ML-r²SCAN predicts that amorphous Hf31Sn35Sb4Se30 (remark: a learned potential made the glass) has a DC dielectric constant of 23.7.

ML-r2SCAN+rVV10 with HSE06 band edges gives Ir(001) on top of Hf-terminated orthorhombic perovskite-structured SrHfO3(010) an electron Schottky barrier of 3.06 eV.

ML-DD-r2SCANH gives Ca4P2Se (space group Fd-3m) an estimated Eg of 2.91 eV.

ML-r²SCAN predicts that an isolated Al solute atom in body-centered cubic Mo has a solution energy relative to the elemental solute of -0.65 eV.

ML-r²SCAN gives PaYO4 (space group P4/mmm) a high-frequency dielectric constant ε∞ (r2SCAN) of 5.12.

ML-r2SCAN+rVV10 predicts that Ce(001) on Na2O(111) (antifluorite structure) (remark: this method failed a lab check) has a work of separation of 0.68 J m⁻².

ML-r2SCAN+rVV10 predicts that MnS2 (space group R3m) has an average linear thermal expansion coefficient at room temperature of 9.9 10⁻⁶/K.

ML-r²SCAN gives the (001) surface of Ca2ReO4 (space group P4/n) an ionisation energy of 3.03 eV.